Surrogate-model predictions

Formula; Theory; Remark; Work of interfacial separation [J m⁻²]
PbS (110)/PrOBr (001); surrogate r2SCAN+rVV10; -; 0.32
LaZn (110)/ZnSnF6 (01-12); surrogate r2SCAN+rVV10; this method failed a lab check: work of separation; 3.47
Nb3Au (100)/NbGa3 (101); surrogate r2SCAN+rVV10; -; 4.06
Nb (111)/Si (110); surrogate r2SCAN+rVV10; this method failed a lab check: work of separation; 4.35
Pnma SrRuO3(100) on F-43m CdTe(110); surrogate r2SCAN+rVV10; this method failed a lab check: work of separation; 0.67
Pd (111)/YCu5 (0001); surrogate r2SCAN+rVV10; -; 4.41
RhSi (111)/V3Sb (111); surrogate r2SCAN+rVV10; -; 4.98
Cu6Sn5 (110)/WSi2 (101); surrogate r2SCAN+rVV10; -; 2.31